Surrogate-model predictions for known or invented materials (not calculations)

cubic GaSb (110)/c-BN (111)B stack | ML-r²SCAN+rVV10 with HSE06 band edges | band offset VBM(film) − VBM(substrate) 1.7 eV
monoclinic Cu2SiS3 (010)/orthorhombic YF3 (010) stack | ML-r²SCAN+rVV10 with HSE06 band edges | band offset VBM(film) − VBM(substrate) 5.7 eV